# Learned estimates of DFT results for materials that may not exist (not first-principles results)

At the ML-r2SCAN+rVV10 level, the point defect V_Te^0 in Ba3Sn2Te5 in P1, #1 (tellurium-rich environment) shows a defect formation energy of 2.42 eV.